Read every value below as a machine-learned estimate of what the stated method would give, not as a calculation or measurement. Some random noise has been added.

ML-predicted HSE06 | an extra Cl atom between lattice sites added to the vacancy-centred Zn3V cluster in silicon | interstitial binding energy (relative to the existing neutral cluster and a distant neutral interstitial, positive if bound) | 5.3 eV
ML-predicted HSE06 predicts the total neutral-cluster binding energy for a vacancy decorated with one Te and one Al on adjacent substitutional sites in Si to be 4.54 eV.
In the case of an interface holding S at 0.19 monolayer coverage between W(110) and orthorhombic perovskite-type YAlO3(010) (remark: this method failed a lab check: a work of adhesion's change between two substrates), the work of separation from ML-predicted r2SCAN+rVV10 is 2.3 J/m².
The value we adopt for the ML-predicted r2SCAN relaxed work of separation of the Pt3Sn(111)/rock salt-type TiC(001) interface with 10.7 atoms of S per square nanometre (remark: not checked against measurements) is 0.17 J/m2.
